Calculated results with some random noise added

formula  symmetry  case  method  result
wurtzite AlN  P63mc  Ca at a site normally held by Al as a nearest neighbour of Ca on the Al sublattice  approximate HSE06  E_B (neutral) 0.12 eV
HfZrO4  Pc  Y at a Hf site beside Ga on the Hf site, an ordered alloy  approximate HSE06  energy gain upon Ga_Hf(-1) + Y_Hf(-1) → Ga_Hf–Y_Hf(-2) -0.13 eV